ML-r²SCAN predicts that an amorphous SiO2/HfO2 gate stack with 75% Tl–25% Ta oxide dipole layer (remark: a learned potential made the glass; this method failed a lab check; the HfO2 is largely crystalline) has a threshold voltage shift of -0.969 V.
ML-r2SCAN+rVV10 on a learned potential's paths predicts that V(K) migration in KTaSe3 (Pnma) (ion charge: 3, path: the easiest) has an activation barrier for hopping of 0.67 eV.
ML-r2SCAN with HSE06 band edges predicts that the CdS(0001)/YIn3 interface (remark: this method failed a lab check) has an n-type barrier height of -0.29 eV.
ML-r2SCAN+rVV10 predicts that a-Zr24.8La13.9O42.9N18.4 (remark: a learned potential made the glass) has a formation energy of -3.06 eV atom⁻¹.
ML-r²SCAN predicts that KOH·H2O (P2_1/c) has a modulus of rigidity of 11.4 GPa.
ML-r2SCAN+rVV10 with HSE06 band edges gives tetragonal AlInP2(100) [zincblende (110)] with a cubic LaTe(100) overlayer (remark: this method failed a lab check) an n-type barrier height of 0.94 eV.
ML-r²SCAN predicts that In31RuO32 (I4mm) has a hole eff. mass of 9.8 m_e.
ML-r2SCAN+rVV10 with HSE06 band edges gives Mo(100)/MoS2 monolayer (remark: this method failed a lab check) an n-type barrier height of 0.79 eV.